# Estimates from a network trained on simulations for possibly hypothetical materials (not calculations)

BaEuF4 (I41/amd), Eu monovacancy (VEu), in the growth that favours it most by ML-r²SCAN with HSE06 band edges (remark: further charges may be stable) -> E_form (EF at midgap) -0.1 eV
LaRhN2 (P63/mmc) by ML-DFT-r2SCAN -> bulk modulus 189 GPa